Machine-learning estimates for known or invented materials (not simulated directly)

## Y2ErIn3Ge2Ru4 (space group I4mm, no. 107)
ML-r²SCAN results
ρ(300 K): 42.6 μΩ cm

## Nb3Si4 (space group P63/m, no. 176)
ML-r²SCAN results
ρ(300 K): 72 μΩ cm

## VTaHf2Ge2 (space group P4mm, no. 99)
ML-GGA-PBEsol results
ρ(300 K): 20.8 μΩ cm

## Au2Pd6Mg9Ba14 (space group P63, no. 173)
ML-GGA-PBEsol results
ρ(300 K): 124 μΩ cm

## AlGa3Ca3 (space group Imm2, no. 44)
ML-r²SCAN results
ρ(300 K): 44.4 μΩ cm

## SnGaPaBa8 (space group P-43m, no. 215)
ML-r²SCAN results
ρ(300 K): 157 μΩ cm

## Ti3Fe3N5 (space group C2/m, no. 12)
ML-r²SCAN results
ρ(300 K): 90 μΩ cm

## Ca4Fe2MnC5 (space group C2)
ML-GGA-PBEsol results
ρ(300 K): 117 μΩ cm